# Learned estimates of DFT results for materials that may not exist (not first-principles results)

KTaO3/Ba0.5Ca0.5HfO3 heterostructure on SrSnO3(001); an ML model of a dielectric-dependent hybrid+SOC (remark: this method failed a lab check); conduction band discontinuity ΔEc (positive if higher in Ba0.5Ca0.5HfO3): 2.0 eV
β-Al1.5In0.25Ga0.25O3/β-Al0.5In0.25Ga1.25O3 heterostructure on β-Al1.25Ga0.75O3(001); an ML model of a dielectric-dependent hybrid+SOC (remark: this method failed a lab check); conduction band discontinuity ΔEc (positive if higher in β-Al0.5In0.25Ga1.25O3): -0.7 eV
YLuO3/AgNbO3 on SrSnO3(001); an ML model of a dielectric-dependent hybrid+SOC (remark: this method failed a lab check); conduction band discontinuity ΔEc (positive if higher in AgNbO3): -3.7 eV
SrSnO3/YLuO3 on PbHf0.75Sn0.25O3(001); an ML model of a dielectric-dependent hybrid+SOC (remark: this method failed a lab check); conduction band discontinuity ΔEc (positive if higher in YLuO3): 3.2 eV